Estimated by a model fitted to DFT

{"formula": "ThRh₃ (111) (Pm3̄m)/Be (0001) (P6₃/mmc) stack", "xc": "estimated r2SCAN+rVV10", "ideal work of separation (W_sep) [J m-2]": 4.09}
{"formula": "CoSi (110) (P2₁3)/TaSe₃ (001) (P2₁/m) stack", "xc": "estimated r2SCAN+rVV10", "ideal work of separation (W_sep) [J m-2]": 0.83}
{"formula": "R-3m KSmS2(10-14) on Fm-3m PbS(110)", "xc": "estimated r2SCAN+rVV10", "ideal work of separation (W_sep) [J m-2]": 0.55}
{"formula": "Co₃O₄ (100) (Fd3̄m)/KMgF₃ (100) (Pm3̄m) stack", "xc": "estimated r2SCAN+rVV10", "ideal work of separation (W_sep) [J m-2]": 1.33}
{"formula": "Ru₂B₃ (101̄0) (P6₃/mmc)/Y₅Si₃ (101̄0) (P6₃/mcm) stack", "xc": "estimated r2SCAN+rVV10", "ideal work of separation (W_sep) [J m-2]": 3.85}
{"formula": "In (001) (I4/mmm)/LuNbO₄ (221̄) (C2/c) stack", "xc": "estimated r2SCAN+rVV10", "remark": "this method failed a lab check: work of separation", "ideal work of separation (W_sep) [J m-2]": 0.58}
{"formula": "VTc (110) (Pm3̄m)/Zr₂InN (0001) (P6₃/mmc) stack", "xc": "estimated r2SCAN+rVV10", "ideal work of separation (W_sep) [J m-2]": 4.76}
{"formula": "Pb (001)–MgTiO₃ (0001) interface", "xc": "estimated r2SCAN+rVV10", "remark": "this method failed a lab check: a work of adhesion's change between two substrates", "separation work [J m-2]": 0.5}